Calculated results with some random noise added

bixbyite scandia (space group Ia-3), Va_{Sc}-mediated Ga_{Sc} diffusion, -3 charge state | approximate HSE06 | migration barrier (in all three dimensions): 2.33 eV